Estimates, from a fitted model

# ML-estimated band gap [eV]; ML-estimated highest phonon frequency [meV]; ML-estimated Debye temperature [K]; ML-estimated linear thermal expansion coefficient [×10⁻⁶ K⁻¹]
cubic Pb<sub>0.9</sub>Sr<sub>0.1</sub>Se (Fm-3m): 0.42, 8.21, 174, 19
Cs<sub>2</sub>KCuH<sub>6</sub>: 3.5, 205, 200, 27
MgSc<sub>2</sub>S<sub>3.6</sub>O<sub>0.4</sub>: 3.0, 52.0, 393, 8
P<sub>0.01</sub>Sb<sub>0.99</sub>Cl<sub>5</sub>: 2.9, 57.4, 133, 33
Mg<sub>0.7</sub>Zn<sub>0.3</sub>Se: 3.6, 38.2, 261, 6.6
BiSCl0.97I0.03: 1.9, 38.5, 163, 21
Sr0.75Ca0.25ZnSO: 3.6, 75.1, 335, 12
GeV<sub>3.95</sub>Ta<sub>0.05</sub>Se<sub>8</sub>: 0.23, 44.0, 264, 13
SnS<sub>0.74</sub>Se<sub>0.26</sub>: 1.0, 33.3, 211, 15
CoCsO9V3: 1.6, 122, 323, 11
Sm<sub>0.15</sub>La<sub>0.85</sub>GaO<sub>3</sub>: 4.6, 86.9, 482, 10
Li<sub>2</sub>CdGeSe<sub>4</sub>: 2.2, 46.2, 227, 10
Ag2Ge(PSe3)2: 1.8, 57.3, 171, 16
elpasolite-type Cs<sub>2</sub>KBiBr<sub>6</sub>: 2.7, 22.1, 125, 33
K4(HfSe5)3: 1.9, 33.6, 176, 23
InBSe<sub>3</sub>: 2.0, 108, 195, 12